These calculated values have been blurred a little, so none is exact

Calculations on $\mathrm{Zr_{i}}$ migration in wurtzite GaN (+2 charge state) with approximate r²SCAN yield a ΔE$_m$ for migration in the (0 0 1) plane of 2.13 eV. With approximate HSE06, we obtain for Cr migration by the interstitial mechanism in SiGe (space group F-43m) (ordered zinc-blende, charge +1, unpaired electrons: 5) a migration energy (E$_m$) for three-dimensional transport of 0.47 eV.